Within ML-DFT (r2SCAN), the (10-11) face of Rh₂CuSn (R-3m) is found to have a work function Φ of 4.55 eV.